We used a machine-learned model to estimate what the named method would give for every value below; these are not calculations or measurements. Some random noise has been added.

The value we adopt for the estimated HSE06 neutral-pair binding energy of the 1NN complex of Ni at an interstitial site with H at an interstitial site in CaF2 (Fm-3m) is about 1.38 eV.
For Mo on the Zn sublattice next to Fe on the Zn sublattice in ZnSe, the estimated HSE06 binding energy (separated minus paired, all defects neutral) is 1.28 eV.
For S substituting for Si at the junction of Ca5Ge3 and SiGe(110) (remark: an idealized interface), we find the estimated r2SCAN segregation energy (negative when the best interface site is more stable than a site inside the semiconductor) to be -2.6 eV.
For Ni(001) in contact with HfO2(-111) (baddeleyite structure) across an interface containing O at a coverage of 0.43 ML (remark: not checked against measurements), the estimated r2SCAN relaxed adhesion energy (work per area to split the interface, minimized over which surface keeps the impurity) is about 1.0 J/m2.
In this work, the interface segregation energy (referenced to the dopant inside the semiconductor, negative if the best interface site attracts it) for Ni at an interstitial site at the amorphous Nb2O5/Si(001) interface (remark: an idealized interface; a learned potential made the glass) at the estimated r2SCAN level is -1.0 eV.
In the estimated HSE06 description of HfO2 (Pca21) with an empty O lattice site sitting right next to the Mo-on-Hf substitution, the neutral complex binding energy is 2.8 eV.
For In(101) deposited over Al at an areal density of 11.4 nm^-2 on VB(111) (CrB structure) (remark: this method has passed no lab check, and failed one on pairs that react), the film-substrate work of separation (including relaxation, with the impurity remaining on the surface where it is more stable) expected from estimated r2SCAN+rVV10 is 1.6 J/m².
For the SB2V cluster in Ge (Fd-3m) (remark: all defects neutral), estimated HSE06 gives the overall binding energy as 2.6 eV.
The estimated HSE06 value of the pair binding energy (energy of the isolated neutral defects minus that of the neutral pair) for the 1NN complex of an interstitial vanadium atom with Be occupying one Si site in silicon is 2.6 eV.
In this work, the neutral binding energy (referenced to the two isolated neutral defects, positive if pairing is favoured) for the product of Na at an interstitial site falling into a vacancy left by a missing Cd atom in CdTe at the estimated HSE06 level is about 2.4 eV.
Checked the estimated r2SCAN segregation energy (dopant energy at the best interface site minus that inside the semiconductor) for Te occupying one Si site where amorphous La2O3 meets Si(001) (remark: an idealized interface; a learned potential made the glass) and got about -0.3 eV.
